Machine-learning estimates for known or invented materials (not simulated directly):

When amorphous silicon lanthanum tantalum oxide (Si$_{0.49}$La$_{0.41}$Ta$_{0.1}$O$_{1.845}$) is calculated with ML-r²SCAN (remark: a learned potential made the glass), the formation energy is -3.3 eV per atom.

When amorphous aluminum silicon scandium oxide (Al$_{0.46}$Si$_{0.38}$Sc$_{0.16}$O$_{1.69}$) is calculated with ML-r²SCAN (remark: a learned potential made the glass), the formation energy is -3.1 eV per atom.

We ran ML-r2SCAN+D3 on a-Se-Ge-Si (36 at.% Ge and 15 at.% Si, balance Se) (remark: a learned potential made the glass) and found that its formation energy is -0.1 eV per atom.

When amorphous Si48La30Sr22 oxide is calculated with ML-r²SCAN (remark: a learned potential made the glass), the formation energy is -3.3 eV per atom.

We ran ML-r²SCAN on a-SiYTiON (22.6 at.% Si, 12.6 at.% Y, 3.1 at.% Ti, 44.4 at.% O and 17.3 at.% N) (remark: a learned potential made the glass) and found that its formation energy is -2.7 eV per atom.

We ran ML-r²SCAN on a-GeTaON (21.5 at.% Ge, 13.2 at.% Ta, 44.5 at.% O and 20.9 at.% N) (remark: a learned potential made the glass) and found that its formation energy is -1.8 eV per atom.

When amorphous magnesium aluminum tantalum oxide (Mg$_{0.47}$Al$_{0.32}$Ta$_{0.21}$O$_{1.475}$) is calculated with ML-r²SCAN (remark: a learned potential made the glass), the formation energy is -3.0 eV per atom.

We ran ML-r2SCAN+D3 on a-As-Te-Ge-Si (28 at.% Te, 17 at.% Ge and 14 at.% Si, balance As) (remark: a learned potential made the glass) and found that its formation energy is 0.1 eV per atom.

We ran ML-r²SCAN on amorphous Al45Sc31La13Si11 oxide (remark: a learned potential made the glass) and found that its formation energy is -3.4 eV per atom.

When amorphous silicon scandium magnesium titanium oxide (Si$_{0.47}$Sc$_{0.41}$Mg$_{0.07}$Ti$_{0.05}$O$_{1.725}$) is calculated with ML-r²SCAN (remark: a learned potential made the glass), the formation energy is -3.2 eV per atom.

When amorphous Al47As45Y8 oxynitride with 29% N is calculated with ML-r²SCAN (remark: a learned potential made the glass), the formation energy is -2.1 eV per atom.

When amorphous Ga53Ta25Sr22 oxide is calculated with ML-r²SCAN (remark: a learned potential made the glass), the formation energy is -2.7 eV per atom.

We ran ML-r²SCAN on amorphous Si63Ta24Sr13 oxide (remark: a learned potential made the glass) and found that its formation energy is -3.0 eV per atom.

We ran ML-r²SCAN on amorphous silicon magnesium aluminum oxide (Si$_{0.74}$Mg$_{0.15}$Al$_{0.11}$O$_{1.795}$) (remark: a learned potential made the glass) and found that its formation energy is -2.9 eV per atom.

When amorphous magnesium silicon lanthanum oxide (Mg$_{0.48}$Si$_{0.29}$La$_{0.23}$O$_{1.405}$) is calculated with ML-r²SCAN (remark: a learned potential made the glass), the formation energy is -3.2 eV per atom.

We ran ML-r2SCAN+D3 on a-Te-Se-Si-Ge-As (17 at.% Se, 13 at.% Si, 9 at.% Ge and 7 at.% As, balance Te) (remark: a learned potential made the glass) and found that its formation energy is 0.0 eV per atom.